Estimated by a model fitted to DFT

wurtzite AlN, Ca at a site normally held by Al with a single As atom replacing N as its nearest neighbour by ML-predicted HSE06 (remark: shallow levels aren't counted) -> ε(+5/+4) above the valence band maximum 0.04 eV
orthorhombic Si2N2O, Ca at a site normally held by Si adjacent to a single Nb atom replacing Si by surrogate HSE06 -> complex binding energy, Ca_Si(-2) + Nb_Si(-1) → Ca_Si–Nb_Si(-3) -0.95 eV
WC-type NTa (space group P-6m2, no. 187), diffusion of N-site vanadium via N vacancies by surrogate r2SCAN meta-GGA -> migration barrier 4.78 eV
2H-WSe2 (space group P63/mmc), substitutional La on the W site adjacent to a vanadium interstitial defect by ML-hybrid DFT (HSE06) -> complex binding energy (neutral pair from neutral constituents, positive = bound) 2.41 eV
wurtzite GaN, nearest-neighbor pair of Y substituting for Ga and Ta substituting for Ga by ML-predicted HSE06 (remark: shallow levels aren't counted) -> transition level above valence band (+2/+1) 2.48 eV
In2O3, I interstitial carrying total charge +3, bixbyite by surrogate r2SCAN -> hopping barrier for long-range diffusion 1.49 eV
alpha-quartz SiO2, nearest-neighbour pair of a single Na interstitial and an interstitial Na atom by estimated HSE06 -> pair binding energy (Na_i(-1) + Na_i(+1) → Na_i–Na_i(0)) 2.23 eV
quartz-type GeO2, substitutional Be on the Ge site and one Ti atom in place of a host Ge atom side by side by ML-predicted HSE06 (remark: shallow levels aren't counted) -> ε(-1/-2) − E_V 2.97 eV